- Fr2Cu3NiF10 (Cm): ML-r²SCAN+U magnetisation 0.026 T
- Rb4SrPu3O12 (Im-3m): ML-r2SCAN meta-GGA magnetisation 0.188 T